formula  symmetry  case  functional  remark  result
W (110)–LaAlO<sub>3</sub> (10−10) interface  -  -  ML-r2SCAN+rVV10 with HSE06 band edges  -  electron barrier height 1.65 eV
LaBiTeO6  P-31c  (0001) surface  ML-r2SCAN meta-GGA  -  VBM depth below vacuum 5.27 eV
Ti<sub>2</sub>Pd<sub>3</sub>/H-terminated diamond (001) stack  -  -  ML-r2SCAN meta-GGA  -  interface energy E<sub>int</sub> 1.68 J/m²
Ca<sub>2</sub>O<sub>8</sub>W<sub>3</sub>  P-1, triclinic  -  ML-r2SCAN+U  without LO-TO splitting  ω<sub>max</sub>(Γ) 727 cm⁻¹